These notes report only estimates from a machine-learned model of what the named methods would give, not calculations or measurements. Some random noise has been added.

In the ML-HSE06 hybrid DFT description of a vacancy of Zn next to interstitial Mn in ZnTe (F-43m), the binding energy of the complex (neutral pair from neutral constituents, positive means attraction) is 3.6 eV.
The ML-r2SCAN meta-GGA number for the bulk-to-interface transfer energy (dopant energy at the best interface site minus that in the semiconductor) of the Sb-on-Si substitution at the Si(100) face beneath a layer of Ir (fcc) (remark: an idealized interface) is -1.7 eV.
In this work, the pair binding energy (positive = bound) for neutral pair from neutral constituents for substitutional magnesium on the gallium site neighboring an arsenic vacancy defect in CuAu-type As₂GaIn (ordered alloy) at the ML-HSE06 hybrid DFT level is 1.4 eV.
Our ML-HSE06 hybrid DFT estimate of the capture energy (drop in energy on adding one neutral interstitial to the neutral cluster) for the defect in diamond cubic silicon made by adding the O interstitial to a dopant-vacancy complex of composition Se4V is 0.7 eV.
ML-r2SCAN meta-GGA puts the best-site segregation energy (interface minus semiconductor interior) for an extra vanadium atom between lattice sites at the interface of SiGe(110) with an overlayer of V (remark: an idealized interface) at about -2.5 eV.
